Task: estimate the ML-r2SCAN result for AlCaMg (Fm-3m).
Answer: plasma energy ħω_p 4.9 eV

Task: estimate the ML-r2SCAN result for AgAu2Ba8Rh (P2/m).
Answer: plasma energy ħω_p 1.8 eV

Task: estimate the ML-r2SCAN result for La4Zn (I4/mmm).
Answer: plasma energy ħω_p 3.3 eV

Task: estimate the ML-r2SCAN result for Co2Fe (I4/mmm).
Answer: plasma energy ħω_p 7.2 eV